Machine-learning estimates, not calculations

Task: estimate the surrogate r²SCAN+rVV10 result for Fm-3m YPo(100) on P63/mmc Ti2AlC(0001).
Answer: work of separation W_sep 2.04 J/m²

Task: estimate the surrogate r²SCAN+rVV10 result for the Pd(001)–MoO2(010) interface (remark: this method has passed no lab check, and failed one on pairs that react).
Answer: work of separation W_sep 1.55 J/m²

Task: estimate the surrogate r²SCAN+rVV10 result for rhombohedral MgB9N(0001) covered by rhombohedral PtCoO2(0001) (remark: this method failed a lab check: work of separation).
Answer: work of separation W_sep 5.82 J/m²

Q: What does surrogate r²SCAN+rVV10 give for rhombohedral NaScO2(10-14) covered by tetragonal PbTiO3(100)?
A: The work of separation W_sep is 1.2 J/m².